Students should remember that MnPtO₄ has an ML-estimated enthalpy of formation from the elements of -1.24 eV/atom.
Students should remember that CdPt2 has an ML-estimated enthalpy of formation from the elements of -0.20 eV/atom.